## tetragonal ordered Al0.5Ga0.5Sn0.5Ge0.5Au6 (P4mm, no. 99)
ML-r2SCAN results
longitudinal wave speed cL: 2.99 km s⁻¹

## monoclinic Ni2Mn3Te8 (C2/m, no. 12)
ML-r2SCAN results
longitudinal wave speed cL: 3.11 km s⁻¹

## cubic SmOs4As12 (Im-3, no. 204)
ML-r2SCAN results
longitudinal wave speed cL: 5.23 km s⁻¹

## orthorhombic LaMnFeS4 (Imma, no. 74)
ML-r2SCAN+rVV10 results
longitudinal wave speed cL: 4.78 km s⁻¹

## Ba4BiSe3 (Pm-3m)
ML-r2SCAN+rVV10 results
longitudinal wave speed cL: 3.37 km s⁻¹

## orthorhombic Sc2PdSi (Amm2, no. 38)
ML-r2SCAN results
longitudinal wave speed cL: 5.76 km s⁻¹

## tetragonal Ge4InCl3 (I4/mmm, no. 139)
ML-r2SCAN+rVV10 results
longitudinal wave speed cL: 3.92 km s⁻¹

## RaAg2SnS4 (P3121)
ML-r2SCAN+rVV10 results
longitudinal wave speed cL: 3.62 km s⁻¹

## Mg3P3N7 (P2/c)
ML-r2SCAN results
longitudinal wave speed cL: 9.31 km s⁻¹

## cubic ordered AlSb0.125As0.875 (F-43m, no. 216)
ML-r2SCAN+rVV10 results
longitudinal wave speed cL: 5.85 km s⁻¹

## monoclinic FrCrP2Se7 (C2, no. 5)
ML-r2SCAN results
longitudinal wave speed cL: 2.61 km s⁻¹

## Sr3RhO6 (R-3)
ML-r2SCAN results
longitudinal wave speed cL: 5.41 km s⁻¹

## cubic MgPdIrAl (F-43m, no. 216)
ML-r2SCAN results
longitudinal wave speed cL: 4.93 km s⁻¹

## monoclinic CaLa3O4(OH)3 (P2_1/c, no. 14)
ML-r2SCAN results
longitudinal wave speed cL: 5.27 km s⁻¹

## trigonal CaAl2Zn13As6 (P-3m1, no. 164)
ML-r2SCAN results
longitudinal wave speed cL: 4.25 km s⁻¹

## Fe4AsP3 (Pm)
ML-r2SCAN results
longitudinal wave speed cL: 6.85 km s⁻¹